Estimated by a model fitted to DFT

beta-Si₃N₄, Na–N defect pair (Naᵢ–Nᵢ) | surrogate HSE | binding energy ((Nᵢ-Naᵢ)²⁺ from Nᵢ¹⁺ + Naᵢ¹⁺, energy cost of separating the pair) -0.61 eV
wurtzite ZnO in P63mc, Be on Zn's site next to Ga on Zn's site | ML-estimated HSE | binding energy ((Be(Zn)-Ga(Zn))¹⁺ from Be(Zn)⁰ + Ga(Zn)¹⁺, energy cost of separating the pair) -0.01 eV
InGaZnO4 in P2/m, La on Ga's site next to Na on Ga's site, an ordered alloy | estimated HSE | binding energy (neutral pair from neutral constituents, energy cost of separating the pair) 0.59 eV
SiGe in F-43m, Pd migration by the interstitial mechanism, ordered zinc-blende, charge +1 | ML-r²SCAN | migration barrier 0.32 eV